cubic C₃H₃MnKO₆ (P2₁3) by ML-r2SCAN+U+rVV10 and HSE06 -> maximum effective transverse piezoelectric stress constant of a clamped thin film 0.16 C/m²
monoclinic SnH₅C₂SbO₃ (Cc) by ML-r2SCAN+rVV10 -> largest phonon DOS gap 1620 cm^-1
hexagonal Zr₆AlSb₂ (P6̄2m) by ML-r2SCAN meta-GGA -> cohesive energy with SOC 5.3 eV/atom
rhombohedral MgSi₂Ag₂S₆ (R3), antisite silver on the magnesium sublattice, under the most favorable growth conditions for the defect by ML-r2SCAN with HSE06 band edges (remark: further charges may be stable) -> E_form at the VBM (q = +1) 0.4 eV
cubic Ni₄CuGa₃ (Im3̄m) by ML-r2SCAN meta-GGA -> ferromagnetic stabilization energy relative to the lowest competing magnetic order 3 meV per magnetic atom
ZrTi2Si (Cmcm) by ML-r2SCAN meta-GGA -> total magnetic moment per atom 0.00 Bohr magnetons per atom
CaGeTe2 (R-3m) by ML-r2SCAN and r2SCAN+rVV10 -> birefringence 0.41
orthorhombic BaMg₅Sn₂ (Immm) by ML-r2SCAN meta-GGA -> σ_abs/V for a small spherical nanoparticle in water at λ = 400–700 nm 11 μm²/μm³
V3Ir (Cmmm) by ML-r2SCAN meta-GGA -> ferromagnetic stabilization energy relative to the lowest competing magnetic order 0 meV per magnetic atom
tetragonal In₂SeTe₂ (I4₁md) by ML-HSE06 hybrid DFT -> normal-incidence reflectance below the band gap 0.17
orthorhombic TeS (P2₁2₁2₁) by ML-r2SCAN+rVV10 -> band gap pressure coefficient -219 meV/GPa
hexagonal CsNi(CO₃)F (P6̄m2) by ML-r2SCAN meta-GGA -> predicted spin-orbit-corrected direct band-gap energy 2.8 eV
orthorhombic PdBi₂ (Pnnm) by ML-r2SCAN meta-GGA -> L* (CIELAB colour) 85
hexagonal BN(0001)/cubic SrTiO₃(100) heterostructure, lattice match 3 by ML-r2SCAN+rVV10 with HSE06 band edges -> conduction-band offset (BN minus SrTiO₃) 2.5 eV
monoclinic Y₂GeAg₂ (C2/m) by ML-r2SCAN meta-GGA -> wavelength of the reflectance dip 474 nm
Mg4Zn7O11 (R-3m) by ML-r2SCAN meta-GGA -> Eg (r2SCAN, no SOC) 2.4 eV